Estimates for ideal, clean interfaces

At the surrogate r2SCAN+rVV10 level, the interface between Ga(010) and rock salt-type TaN(001) (remark: this method has passed no lab check, and failed one on pairs that react) shows a reversible work per unit area to separate the interface into two free surfaces of 1.8 J/m². According to surrogate r2SCAN+rVV10, I4/mcm W5Si3(100) on P21/m Nb2Se3(10-1) has a work per unit area to separate the interface into two free surfaces of 1.3 J/m². At the surrogate r2SCAN+rVV10 level, the interface between W(110) and Sn-terminated SrSnO3(010) (remark: this method failed a lab check: a work of adhesion's change between two substrates) shows a reversible work per unit area to separate the interface into two free surfaces of 3.2 J/m². At the surrogate r2SCAN+rVV10 level, Pm-3m LaAlO3(110) deposited on P6_3/mmc CuScO2(11-20) shows a work per unit area to separate the interface into two free surfaces of 1.8 J/m². According to surrogate r2SCAN+rVV10, Pnma NiSi(001) deposited on I4/mcm Zr2Si(101) has a work per unit area to separate the interface into two free surfaces of 4 J/m². At the surrogate r2SCAN+rVV10 level, P6_3/mmc Ru2B3(10-12) deposited on Pm-3m PbTiO3(100) (remark: this method failed a lab check: work of separation) shows a work per unit area to separate the interface into two free surfaces of 2.4 J/m². According to surrogate r2SCAN+rVV10, P4/mcc TaTe4(100) deposited on I-43d Cu15Si4(100) has a work per unit area to separate the interface into two free surfaces of 1.2 J/m². According to surrogate r2SCAN+rVV10, P42/mnm IrO2(100) on Fm-3m Fe3Si(110) has a work per unit area to separate the interface into two free surfaces of 3.8 J/m².